Within ML-HSE06, CaB5At2H11 (C2/m, #12) is found to have a predicted band gap of 4.6 eV.
HgBe2Te3 (Cmc21, #36) was studied in ML-HSE06, where its predicted band gap equals 2.3 eV.
Hf4Cr12C11N3 (I-4m2, #119) was studied in ML-HSE06, where its predicted band gap equals 0.0 eV.
Within ML-GW (G0W0@r²SCAN), SrGdF5 (C2/c, #15) is found to have a predicted band gap of 11.0 eV.
Within ML-HSE06, Li8Au2Ge (C2/m) is found to have a predicted band gap of 0.0 eV.
Within ML-HSE06, Tl3InSe3 (P-1) is found to have a predicted band gap of 1.4 eV.
La2SbTe (Pmm2, #25) was studied in ML-HSE06, where its predicted band gap equals 0.0 eV.
Within ML-HSE06, Ca5HfSe4S4 (P4/mmm, #123) is found to have a predicted band gap of 0.2 eV.
ordered NaIn0.5Ga0.5O2 (P-3m1, #164) was studied in ML-HSE06, where its predicted band gap equals 3.8 eV.
Within ML-HSE06, SnCuScSe3 (Cmcm, #63) is found to have a predicted band gap of 1.3 eV.
Sr2La3Ti2O10 (Pm, #6) was studied in ML-HSE06, where its predicted band gap equals 1.0 eV.
Ca2AsBr (I-42d, #122) was studied in ML-HSE06+D3, where its predicted band gap equals 2.6 eV.